Estimates, from a fitted model

# ML-estimated lattice parameter a [ångströms]; ML-estimated compression modulus [GPa]
Ba7In13 [R-3m] 5.485, 33
Ba-Bi-La compound BaBi2La [I4/mmm] 5.136, 40
niobium silver sulfide (NbAgS2) [P63/mmc] 3.398, 90
niobium indium tin carbide (Nb2In0.18Sn0.82C) [P63/mmc] 3.273, 170
Ge1 Sc1 Te3 [R-3] 7.13, 32
Ga0.96Sn0.04 [Fm-3m] 8.04, 60
potassium sodium manganese fluoride (K2NaMnF6) [I4/mmm] 6.42, 47
gallium iron manganese oxide (Ga2FeMnO4) [R-3m] 4.469, 170
Dy1 Mn1 O1 Sb1 [P4/nmm] 4.092, 67
K4PbSe3 [P4/ncc] 9.17, 17
zirconium silver bromide (Zr6AgBr12) [R-3] 10.89, 31
europium iron silicide (EuFe2Si2) [I4/mmm] 3.943, 90
O6 Sb1 Sr2 Y1 [Fm-3m] 7.52, 140
Sc-Cu-Pb compound ScCuPb [P63mc] 4.804, 78
Hf2BN [P63/mmc] 3.110, 240
erbium zinc germanide (ErZnGe) [P63/mmc] 4.216, 80
Ga1 Ni2 P1 [Fm-3m] 6.91, 150
Br1 Gd2 Nd1 S4 [P4/mmm] 5.397, 64
cadmium beryllium sulfide (Cd0.08Be0.92S) [F-43m] 6.271, 100
B1 Bi3 O9 W1 [P63] 8.88, 72
B1 C1 Ce1 O5 [P31] 6.61, 100
TeW2N2 [I4/mmm] 3.714, 120
rhenium molybdenum carbide (Re0.27Mo0.73C) [Fm-3m] 4.903, 370
Ge2 Ir2 O1 [I4/mmm] 4.923, 170